Machine-learning estimates, not calculations

formula, theory, remark, work of separation [J/m²]
Sn-terminated CaSnO₃(010) with a Na(110) overlayer, estimated r²SCAN+rVV10, this method failed a lab check: a work of adhesion's change between two substrates, 1.79
cubic Nb₃Sn(100)/tetragonal FePd(001), estimated r²SCAN+rVV10, -, 4.29